The following values are all machine-learning estimates of the named functional's results, rather than calculations or measurements. Some random noise has been added.

The entry for TaAl3 (relaxed from COD 4312726) on Si(001) with the Al interstitial at the interface (remark: an idealized interface) records the estimated r2SCAN best-site segregation energy (interface minus semiconductor interior) as -1.3 eV.
This section concerns the nearest-neighbour configuration of S at an interstitial site and an extra Ta atom between lattice sites in wurtzite BeO, whose pair dissociation energy (energy needed to split the neutral pair into isolated neutral defects) in estimated HSE06 is about 4.9 eV.
Note that the estimated HSE06 pair binding energy for one W atom in place of a host Ge atom with the N_i defect as its nearest neighbour in germanium (remark: all defects neutral) is 2.4 eV.
Method: estimated r2SCAN; property: interfacial work of separation; structure: an overlayer of Tl(0001) on ζ-Fe2N-type W2C(111) with H at a coverage of 0.86 ML at the buried interface (remark: not checked against measurements); value: 0.75 J/m2.
Evaluating the overall cluster binding energy (all species neutral, positive when more stable than the fully separated parts) for a vacancy whose nearest neighbours include two C and one Te in germanium with estimated HSE06 gives about 2.9 eV.
For reference, the estimated HSE06 pair binding energy (neutral charge states, negative if unbound) for monolayer MoTe2 containing the Ti-on-Te substitution and a vacancy left by a missing Mo atom as nearest neighbours is 3.39 eV.
Within the estimated r2SCAN approximation, the dopant segregation energy (positive if the dopant prefers the semiconductor interior to every interface site) for the Pt (fcc)/Si(001) interface with Ag at an interstitial site (remark: an idealized interface) takes the value about -2.7 eV.
Here the interstitial trapping energy for one Ag atom in an interstitial position trapped by the C2V complex in Si (Fd-3m) (remark: all defects neutral) is given by estimated HSE06 as 4.6 eV.
With estimated r2SCAN, the dopant segregation energy (positive if the dopant prefers the semiconductor interior to every interface site) for Li at an interstitial site at the interface of TiSb on Si(001) (remark: an idealized interface) is -0.69 eV.
